Output of a DFT surrogate for known or invented materials

Q: What does ML-r2SCAN give for EuCl2·2H2O in C2/c?
A: The hole mass is 34 m_e.

Q: What does ML-r2SCAN+rVV10 give for C15H9ClO4 in P-1?
A: The hole mass is 8 m_e.

Q: What does ML-r2SCAN+rVV10 give for Se$_{15}$H$_{15}$P$_5$O$_4$ in P$\bar{1}$?
A: The hole mass is 4 m_e.

Task: estimate the ML-r2SCAN+rVV10 result for CaLa$_2$Te$_6$Pb$_2$Se$_6$ in P$\bar{1}$.
Answer: hole mass 0.5 m_e

Task: estimate the ML-r2SCAN result for K$_3$AmO$_4$ in P2/c.
Answer: hole mass 9 m_e

Task: estimate the ML-r2SCAN+rVV10 result for RbHg$_2$GaS$_4$ in I222.
Answer: hole mass 1.3 m_e

Q: What does ML-r2SCAN give for KCaBiF$_6$ in P$\bar{6}$?
A: The hole mass is 5 m_e.

Q: What does ML-r2SCAN+rVV10 give for NaInSiS$_4$ in Pbcm?
A: The hole mass is 1.6 m_e.

Task: estimate the ML-r2SCAN+rVV10 result for Ag2TiS3 in P31m.
Answer: hole mass 0.8 m_e

Task: estimate the ML-r2SCAN+rVV10 result for O$_{12}$H$_8$Ag$_2$N$_4$ in P$\bar{1}$.
Answer: hole mass 9 m_e

Q: What does ML-r2SCAN+rVV10 give for AsSF in P2$_1$/m?
A: The hole mass is 1.3 m_e.

Task: estimate the ML-r2SCAN result for Cs$_2$KCrF$_6$ in R3m.
Answer: hole mass 48 m_e

Q: What does ML-r2SCAN+rVV10 give for Cs$_2$PuI$_2$Br$_4$ in C2/m?
A: The hole mass is 2.2 m_e.

Q: What does ML-r2SCAN+rVV10 give for HgBe$_3$F$_6$ in R3m?
A: The hole mass is 1.3 m_e.

Task: estimate the ML-r2SCAN result for CsScH2As2O8 in P1.
Answer: hole mass 11 m_e

Q: What does ML-r2SCAN+rVV10 give for Cs$_2$In$_2$Bi$_2$O in C2/m?
A: The hole mass is 0.6 m_e.